Calculated results with some random noise added

baddeleyite-type hafnium oxide, Y-F pair (Y_Hf–F_i) / approximate DFT-HSE06 (remark: Y_Hf–F_i(+1) can rearrange into a lower defect; Y_Hf–F_i(+1) is lower with its parts further apart; the host may rearrange around Y_Hf–F_i(+1); a lower state of Y_Hf–F_i(+1) may be missing; Y_Hf–F_i(0) can rearrange into a lower defect; the host may rearrange around Y_Hf–F_i(0); Y_Hf–F_i can rearrange into a lower defect) / E(0/+) - E_VBM: 1.02 eV
sapphire (alumina), Ge-Mg pair (Ge_Al–Mg_Al) / approximate DFT-HSE06 / binding energy Eb (isolated defects minus complex) for (Ge_Al-Mg_Al)^• formed from Ge_Al^• + Mg_Al^×: 0.22 eV
ordered Hf0.5Zr0.5O2 (Pc), F-W pair (F_O–W_Hf), an ordered alloy / approximate DFT-HSE06 / E(2+/3+) - E_VBM: 3.04 eV